AsNi2Zr6 (No. 12), point defect V_As^0, under arsenic-rich conditions by ML-r2SCAN -> formation energy 4.26 eV
InRh(BO3)2 (R-3), neutral O vacancy, O-rich by ML-r2SCAN -> formation energy 5.21 eV
N4O3Sc7 (No. 160), point defect V_O^0, under oxygen-rich conditions by ML-r2SCAN -> formation energy 6.30 eV
La2O4Sr (No. 62), point defect V_La^0, under lanthanum-rich conditions by ML-r2SCAN -> formation energy 11.75 eV
AgEu6Mg2 (No. 71), point defect V_Eu^0, under europium-rich conditions by ML-r2SCAN -> formation energy 1.15 eV
GdHfN2 (No. 166), point defect V_N^0, under nitrogen-rich conditions by ML-r2SCAN -> formation energy 4.37 eV
ordered MgSn0.5Ge0.5P2 (No. 82), point defect V_P^0, under phosphorus-rich conditions by ML-r2SCAN -> formation energy 2.25 eV
Mg5TeS4 (I4/mmm), neutral Mg vacancy, Mg-rich by ML-r2SCAN -> formation energy 3.33 eV
Cr2CuO6 (No. 136), point defect V_O^0, under oxygen-rich conditions by ML-r2SCAN -> formation energy 1.22 eV
Ag2MgY (No. 194), point defect V_Ag^0, under silver-rich conditions by ML-PBEsol -> formation energy 1.10 eV
Fe (No. 225), point defect V_Fe^0, under iron-rich conditions by ML-r2SCAN -> formation energy 1.82 eV
B6Ca21N20 (No. 1), point defect V_N^0, under nitrogen-rich conditions by ML-r2SCAN -> formation energy 1.05 eV
N3TaZn2 (No. 15), point defect V_N^0, under nitrogen-rich conditions by ML-r2SCAN -> formation energy 2.87 eV
Ba3InO6Rh (No. 167), point defect V_Rh^0, under rhodium-rich conditions by ML-r2SCAN -> formation energy 3.05 eV
AlAs8Hf7 (No. 225), point defect V_As^0, under arsenic-rich conditions by ML-r2SCAN -> formation energy 2.93 eV
Al4Au8Y (No. 139), point defect V_Al^0, under aluminum-rich conditions by ML-r2SCAN -> formation energy 0.94 eV